{"formula": "fluorite-structured CaF2(111)/Ni(111) interface", "xc": "ML-r2SCAN+rVV10 with HSE06 band edges", "electron barrier [eV]": 3.82}
{"formula": "triclinic yttrium scandium aluminum oxide (Y8ScAl7O24)", "sg": "P-1", "xc": "ML-r2SCAN", "electron effective mass [m_e]": 2.76}